# Learned estimates of DFT results for materials that may not exist (not first-principles results)

[ML-r2SCAN+rVV10] C₇H₅Cl₂N₃ [#2]: effective mass (holes) = 6.0 m₀
[ML-r2SCAN+rVV10] Sn₂₅S₇₅ glass (at.%) (remark: a learned potential made the glass): ΔEf = -0.20 eV per atom
[ML-r2SCAN+rVV10] amorphous Si53S36Ta11 oxide (remark: a learned potential made the glass): mass density = 3.03 g/cm3
[ML-HSE06] SrY₂Te₄ [#10], yttrium interstitial (remark: further charges may be stable): ε(0/+) − Ev = 1.34 eV
[ML-r²SCAN] Pu₂Ni₂Sn(210) slab [#127]: adsorption energy E_ads of O at the r2SCAN level = -2.01 eV
[ML-r2SCAN+rVV10] Ge₆₅Se₃₅ glass (remark: a learned potential made the glass): mass density = 4.92 g/cm3
[ML-r2SCAN+D3] As₄₇Sb₁₉Te₂₀Se₁₄ glass (remark: a learned potential made the glass): formation energy E_f = 0.05 eV per atom
[ML-r2SCAN+rVV10 with HSE06 band edges] monoclinic Sr₂Ru₃O₁₀ (101̄) deposited on orthorhombic PtO₂ (110) (remark: this method failed a lab check): n-type barrier height = 0.95 eV
[ML-r²SCAN] Cu₄₄Ga₁₂Si₃₅B₉ glass (remark: a learned potential made the glass): ΔEf = 0.17 eV per atom
[ML-r2SCAN+rVV10 with HSE06 band edges] 1L-BiOI contacted by Ta (110) (remark: this method failed a lab check): n-type barrier height = -0.63 eV
[ML-r2SCAN+rVV10 with HSE06 band edges] Ni (001)–BaO-terminated BaZrO₃ (001) (cubic perovskite type) interface: n-type barrier height = 1.62 eV
[ML-r2SCAN+rVV10] Tc₉Sn₁₂As₁₁ [#15]: ΔEf = -0.18 eV per atom
[ML-r²SCAN] CuIr₃ [#187]: electron-phonon resistivity at 300 K = 9.0 μΩ-cm
[ML-r²SCAN] Nb₃Cu₂Pb₂ [#123]: unscreened plasma frequency = 4.20 eV
[ML-r2SCANh] Hf3Ta3Po2O14 [P-1] (remark: without LO-TO splitting): highest optical phonon frequency at Γ = 863 1/cm
[ML-r2SCAN+rVV10 with HSE06 band edges] rhombohedral Pt₃Te₄ (0001) deposited on trigonal Nd₂O₂Se (0001), fit 2 (remark: this method failed a lab check; 4f levels left out): n-type barrier height = 2.46 eV
[ML-r²SCAN] Y3CoZn [P-1]: ΔEf = -0.12 eV per atom
[ML-r²SCAN] antimony(III) oxychloride [#62]: electron effective mass = 0.60 m₀
[ML-r²SCAN] Ti₂Ge₂Te₉P₃O₃₇(100) slab [#123]: specific surface energy = 0.56 J/m^2
[ML-r2SCAN+rVV10] (HfO₂)₀.₆₃(SrO)₀.₃₇ glass (remark: a learned potential made the glass): mass density = 7.44 g/cm3
[ML-r2SCAN+U+rVV10] K₃NaFeCl₆(201̄) slab [#12], from the bulk band edges: E_vac − E_VBM = 5.17 eV
[ML-r²SCAN] (Al₂O₃)₀.₃₆₆(La₂O₃)₀.₂₆(SiO₂)₀.₃₇₄ glass (remark: a learned potential made the glass): estimated band gap Eg including band-tail states = 4.31 eV
[ML-r²SCAN] GaTe₂PbO₈ [#12], neutral tellurium monovacancy, Te-rich: defect formation energy = 3.79 eV
[ML-r2SCAN+rVV10] P [R-3m], dilute Al solute: dissolution energy from the elemental solute = 0.09 eV
[ML-r²SCAN] La₃Ta₂Nb₄Ga₃O₂₄ [#2]: effective mass (holes) = 5.7 m₀
[ML-r2SCAN+rVV10] Y₅Se₂S₆ [#212]: ΔEf = -2.18 eV per atom
[ML-r2SCAN+rVV10] NdHBr₂ [#2]: effective mass (holes) = 2.16 m₀
[ML-r²SCAN] LaNi₆Al₆ [#71]: ΔEf = -0.53 eV per atom
[ML-r2SCAN+rVV10] La4Sc6Te5 [P2/m]: ΔEf = -1.07 eV per atom
[ML-r2SCAN+rVV10] Pt (111)–Sc-terminated ScB₂ (112̄1) (aluminium diboride type) interface (remark: this method failed a lab check): W_sep = 3.99 J/m^2
[ML-r²SCAN] AlGa(SeO₃)₃ [#19]: estimated electronic band gap = 4.61 eV
[ML-r2SCAN+rVV10] Cs₃TbY₂Se₆ [#12]: electron effective mass = 0.49 m₀